Values estimated by a neural network for materials that may not exist (not calculations):

## amorphous (Al2O3)0.504(SiO2)0.391(SrO)0.105
ML-r2SCAN+rVV10 results
remark: a learned potential made the glass
elastic modulus: 111 GPa

## amorphous Sb26Si11Se60S3
ML-r2SCAN+rVV10 results
remark: a learned potential made the glass
elastic modulus: 16.3 GPa

## amorphous (Ta2O5)0.399(SiO2)0.601
ML-r2SCAN+rVV10 results
remark: a learned potential made the glass
elastic modulus: 76 GPa

## amorphous Ga49Zn36In15 oxide
ML-r2SCAN+rVV10 results
remark: a learned potential made the glass
elastic modulus: 103 GPa

## amorphous (Y2O3)0.418(SiO2)0.369(ZrO2)0.213
ML-r2SCAN+rVV10 results
remark: a learned potential made the glass
elastic modulus: 108 GPa

## amorphous (HfO2)0.749(Ta2O5)0.084(ZrO2)0.134(Sc2O3)0.034
ML-r2SCAN+rVV10 results
remark: a learned potential made the glass
elastic modulus: 141 GPa

## amorphous Co65Zr25Ta10
ML-r²SCAN results
remark: a learned potential made the glass; the modulus is about 15% above a fully relaxed glass's
elastic modulus: 125 GPa

## amorphous Al0.47Hf0.27Si0.19Sr0.07O1.407N0.192
ML-r2SCAN+rVV10 results
remark: a learned potential made the glass
elastic modulus: 129 GPa

## amorphous Zr0.58La0.42O1.193N0.398
ML-r2SCAN+rVV10 results
remark: a learned potential made the glass
elastic modulus: 105 GPa

## amorphous (Al2O3)0.535(SiO2)0.425(Y2O3)0.039
ML-r2SCAN+rVV10 results
remark: a learned potential made the glass
elastic modulus: 122 GPa

## amorphous Ge6As12Sb5S77
ML-r2SCAN+rVV10 results
remark: a learned potential made the glass
elastic modulus: 12.5 GPa

## amorphous (ZrO2)0.734(Na2O)0.13(TiO2)0.136
ML-r2SCAN+rVV10 results
remark: a learned potential made the glass
elastic modulus: 109 GPa